Surrogate-model predictions

## P-3m1 Nd2O2S(0001) on Cmcm TlI(010)
estimated r2SCAN+rVV10 results
interfacial work of separation: 0.42 J/m2

## hexagonal TaB2(10-11) on an orthorhombic FeSe2(101) substrate
estimated r2SCAN+rVV10 results
remark: this method failed a lab check: work of separation
interfacial work of separation: 1.17 J/m2

## tetragonal Mo5Si3(101) on a cubic ScPd3(111) substrate
estimated r2SCAN+rVV10 results
interfacial work of separation: 3.73 J/m2

## β-Mo2N(100) on a hexagonal TaB2(10-11) substrate
estimated r2SCAN+rVV10 results
interfacial work of separation: 3.1 J/m2